# Predictions of a model fitted to DFT for possibly hypothetical materials (not calculations)

triclinic CrC6Bi2O4N2·2H2O (P-1, triclinic)
functional: ML-r²SCAN+rVV10
remark: without LO-TO splitting
top optical phonon: 3424 cm⁻¹